README: all listed values are machine-learned estimates of what the stated method would give and should not be cited as calculations or measurements. Some random noise has been added.

The dopant segregation energy that ML-r2SCAN assigns to the W interstitial at the boundary between Si(110) and a film of Sc3In (remark: an idealized interface) is -1.8 eV.
The bulk-to-interface transfer energy (dopant energy at the best interface site minus that in the semiconductor) for a single S interstitial at the interface that Si(110) forms with Ca (remark: an idealized interface), according to ML-r2SCAN, is -5.36 eV.
If you need the bulk-to-interface transfer energy (dopant energy at the best interface site minus that in the semiconductor) for S occupying one Si site at the Er/Si(111) interface (remark: an idealized interface), ML-r2SCAN gives -2.5 eV.
This section concerns an interface between V3Sn and Si(110) containing Pd at an interstitial site (remark: an idealized interface), whose bulk-to-interface segregation energy in ML-r2SCAN is -1.7 eV.
